Machine-learning estimates, not calculations

Task: estimate the ML-predicted r2SCAN+rVV10 result for P3_121 Se(10-10)/P4bm Ba2TiSi2O8(100).
Answer: work of separation 0.41 J/m²

Task: estimate the ML-predicted r2SCAN+rVV10 result for Fd-3m LaRu2(100)/Pm-3m CsPbBr3(100) (remark: this method failed a lab check: work of separation).
Answer: work of separation 1.31 J/m²

Task: estimate the ML-predicted r2SCAN+rVV10 result for Cmcm Hf3AlN(001)/Pnnm Bi2O2S(110) (remark: this method failed a lab check: work of separation).
Answer: work of separation 2.54 J/m²

Q: What does ML-predicted r2SCAN+rVV10 give for Fm-3m KI(110)/R-3m Ba3V2O8(0001)?
A: The work of separation is 0.39 J/m².